- Bi2ZnSnO6 (bismuth zinc tin oxide) [No. 14], zirconium on the bismuth site, under the most favorable growth conditions for the defect: ML-r2SCAN with HSE06 band edges (remark: further charges may be stable) defect formation energy at the valence band maximum (q = +1) -0.93 eV
- SrS (strontium sulphide) [No. 225], nitrogen on the sulfur site, under the most favorable growth conditions for the defect: ML-r2SCAN+rVV10 with HSE06 band edges (remark: further charges may be stable) defect formation energy at the valence band maximum (q = +1) 0.81 eV
- K4AgF5 (potassium silver fluoride) [No. 87], potassium self-interstitial, under the most favorable growth conditions for the defect: ML-r2SCAN with HSE06 band edges (remark: further charges may be stable) defect formation energy at the valence band maximum (q = +1) -0.37 eV
- Ba4Sr3Ca2Mg6As10 [No. 14], promethium on the magnesium site, under the most favorable growth conditions for the defect: ML-r2SCAN+rVV10 with HSE06 band edges (remark: further charges may be stable) defect formation energy at the valence band maximum (q = +1) 0.39 eV